Estimates, from a fitted model

# ML-estimated C_11 [GPa]; ML-estimated incompressibility [GPa]; ML-estimated thermal conductivity κ [W/(m K)]; ML-estimated volume per atom [Å³/atom]; ML-estimated Debye temperature θ_D [K]
Cu1 Ni1 Pt1: 279 199 74 12.65 320
N0.27V2.73: 278 188 18.4 12.94 430
Ni$_{0.59}$Au$_{0.41}$: 233 174 53 13.38 270
Cl1 La1 O4 Tb2: 180 93 2.79 16.95 330
Ga1 Rh2 Sb1: 232 162 14.3 15.65 280
Ag1 Cl6 Cs2 Tb1: 46.4 26.4 0.461 30.7 170
Sn$_{0.28}$Ge$_{0.72}$: 107 66 7.1 25.6 300
AgPF$_{6}$ (silver hexafluorophosphate): 30.4 20.6 0.84 13.82 190